Machine-learning estimates, not calculations

## P-3m1 Sb2Te(0001) on I4/mcm Ta2Si(112)
ML-estimated r²SCAN+rVV10 results
work of separation: 2.27 J/m²

## ZrO<sub>2</sub>(100) (Pca2<sub>1</sub>)/4H SiC(11-20) stack
ML-estimated r²SCAN+rVV10 results
work of separation: 3.56 J/m²

## Ti<sub>2</sub>N(210) (P4<sub>2</sub>/mnm)/ErMg(110) (Pm-3m) stack
ML-estimated r²SCAN+rVV10 results
work of separation: 2.69 J/m²

## Im-3m Ra(110) on P63/mmc Ti2AlN(0001)
ML-estimated r²SCAN+rVV10 results
work of separation: 1.57 J/m²

## RuO<sub>2</sub>(110) (P4<sub>2</sub>/mnm)/Ni<sub>2</sub>B(211) (I4/mcm) stack
ML-estimated r²SCAN+rVV10 results
work of separation: 2.44 J/m²

## TiAl<sub>3</sub>(001) (I4/mmm)/YB<sub>12</sub>(100) (Fm-3m) stack
ML-estimated r²SCAN+rVV10 results
work of separation: 4.68 J/m²

## I-42d AgInS2(101) on Fm-3m NaBr(110)
ML-estimated r²SCAN+rVV10 results
work of separation: 0.36 J/m²

## Pnma Ru2Si(010) on Pm-3m Ti3AlN(110)
ML-estimated r²SCAN+rVV10 results
work of separation: 5.01 J/m²

## P63/mmc Be(0001) on Fd-3m ZnCr2O4(110)
ML-estimated r²SCAN+rVV10 results
remark: this method failed a lab check: work of separation
work of separation: 1.98 J/m²

## YNi<sub>2</sub>(111) (Fd-3m)/Pt<sub>2</sub>B(0001) (P6<sub>3</sub>/mmc) stack
ML-estimated r²SCAN+rVV10 results
work of separation: 3.98 J/m²

## Zr(0001) (P6<sub>3</sub>/mmc)/Pb<sub>2</sub>OClF(001) (Cmme) stack
ML-estimated r²SCAN+rVV10 results
remark: this method failed a lab check: work of separation
work of separation: 1.98 J/m²

## RuAl(110) on LiCl(110) (rock salt structure)
ML-estimated r²SCAN+rVV10 results
remark: this method failed a lab check: a work of adhesion's change between two substrates
work of separation: 0.62 J/m²

## P6/mmm VB2(10-12) on I4/mmm BaO2(110)
ML-estimated r²SCAN+rVV10 results
remark: this method failed a lab check: work of separation
work of separation: 3.49 J/m²

## Ru<sub>2</sub>Si(010) (Pnma)/TlCl(110) (Pm-3m) stack
ML-estimated r²SCAN+rVV10 results
remark: this method failed a lab check: work of separation
work of separation: 1.01 J/m²

## Ir (111)/RbLaS2 (0001) junction
ML-estimated r²SCAN+rVV10 results
remark: this method failed a lab check: work of separation
work of separation: 0.43 J/m²

## P63/mmc Re(0001) on Pm-3m FeNi3(111)
ML-estimated r²SCAN+rVV10 results
work of separation: 4.89 J/m²

## TaN(10-10) (P-6m2)/Ba<sub>5</sub>Nb<sub>4</sub>O<sub>15</sub>(0001) (P-3m1) stack
ML-estimated r²SCAN+rVV10 results
remark: this method failed a lab check: work of separation
work of separation: 0.47 J/m²

## Fe(110) (Im-3m)/TlCl(110) (Pm-3m) stack
ML-estimated r²SCAN+rVV10 results
remark: this method failed a lab check: work of separation
work of separation: 1.08 J/m²

## V(100) (Im-3m)/CaTi<sub>2</sub>O<sub>4</sub>(001) (Cmcm) stack
ML-estimated r²SCAN+rVV10 results
work of separation: 2.84 J/m²

## Ti<sub>3</sub>Se<sub>4</sub>(10-10) (P6<sub>3</sub>/m)/SnS<sub>2</sub>(0001) (P-3m1) stack
ML-estimated r²SCAN+rVV10 results
remark: this method failed a lab check: work of separation
work of separation: 1.15 J/m²

## CuAu(101) on Al-ended V2AlC(0001) (211 MAX structure)
ML-estimated r²SCAN+rVV10 results
remark: this method has passed no lab check, and failed one on pairs that react
work of separation: 3.22 J/m²

## ZrO<sub>2</sub>(110) (polar orthorhombic hafnia structure)/Cu(001) interface
ML-estimated r²SCAN+rVV10 results
remark: this method failed a lab check: a work of adhesion's change between two substrates
work of separation: 1.45 J/m²

## Pt<sub>3</sub>Ge<sub>2</sub>(101) (Pnma)/CdSe(11-20) (P6<sub>3</sub>mc) stack
ML-estimated r²SCAN+rVV10 results
remark: this method failed a lab check: work of separation
work of separation: 0.94 J/m²

## PtSi(011) (Pnma)/YB<sub>6</sub>(110) (Pm-3m) stack
ML-estimated r²SCAN+rVV10 results
work of separation: 2.39 J/m²

## Ti<sub>2</sub>InN(0001) (P6<sub>3</sub>/mmc)/SiS<sub>2</sub>(100) (Ibam) stack
ML-estimated r²SCAN+rVV10 results
remark: this method failed a lab check: work of separation
work of separation: 2.38 J/m²

## NiSi<sub>2</sub>(111) (Fm-3m)/BeSe(111)A (F-43m) stack
ML-estimated r²SCAN+rVV10 results
remark: this method failed a lab check: work of separation
work of separation: 1.05 J/m²

## Pt<sub>2</sub>Te<sub>3</sub>(0001) (R-3m)/Ag<sub>2</sub>BaGeS<sub>4</sub>(100) (I-42m) stack
ML-estimated r²SCAN+rVV10 results
remark: this method failed a lab check: work of separation
work of separation: 0.31 J/m²

## AuSn<sub>4</sub>(001) (Ccce)/ZrTe<sub>5</sub>(010) (Cmcm) stack
ML-estimated r²SCAN+rVV10 results
work of separation: 0.34 J/m²

## IrO<sub>2</sub>(110) (P4<sub>2</sub>/mnm)/YbIn(111) (Pm-3m) stack
ML-estimated r²SCAN+rVV10 results
work of separation: 3.34 J/m²

## Cmcm ZrSi2(001) on R-3m BaTiF6(01-12)
ML-estimated r²SCAN+rVV10 results
remark: this method failed a lab check: work of separation
work of separation: 0.76 J/m²

## R-3m Y2C(0001) on P6/mmm YGa2(10-11)
ML-estimated r²SCAN+rVV10 results
work of separation: 2.14 J/m²

## Ca<sub>3</sub>PN(110) (Pm-3m)/Gd<sub>3</sub>BiO<sub>3</sub>(100) (C2/m) stack
ML-estimated r²SCAN+rVV10 results
work of separation: 1.14 J/m²